# Neural-network predictions for known or invented materials (not calculations)

orthorhombic Zn2Ac2GeSe2S in #51
functional: ML-DFT-r2SCAN
G: 34.8 GPa

tetragonal Zr5PAs2 in #140
functional: ML-DFT-r2SCAN
G: 82 GPa

monoclinic intermetallic Zr2CoSnPt8 in #4
functional: ML-DFT-r2SCAN
G: 76 GPa

rhombohedral intermetallic MnAu2Sn3 in #167
functional: ML-DFT-r2SCAN
G: 26.8 GPa